Estimates, from a fitted model

Each compound, then its ML-estimated longitudinal sound speed [km/s]
F-43m AlN0.92O0.08: 10.7
Al4C5Fe2O18: 7.6
ZrCoO: 6.6
ScGeS3: 4.61
Ca₂.₉₉Zn₀.₀₁Sc₁.₉₂Al₀.₀₈Ge₃O₁₂: 7.3
LuNi₀.₉Co₀.₁Sb: 4.46
Na₃NbO₁₀TlTm₃: 4.93
Al₀.₉Ga₀.₁HO₂: 9.3
Ga₀.₉Al₀.₁: 4.11
AgTe₂Cr: 3.26
TiSbPt: 4.40
CoSbO: 5.6
Ca2ZnSb2: 4.09
IF: 2.22
TiSbRh: 5.3
RbNaMo₃O₁₀: 3.83
Sc0.8Mg0.2: 5.7
Al₂Cr₄SnGe₉: 5.3
Sr₂GeO₄: 5.4
Yb₀.₆Er₀.₄: 2.18
HfNCd: 4.65
Fd-3m CuIr₁.₁In₀.₉S₄: 4.74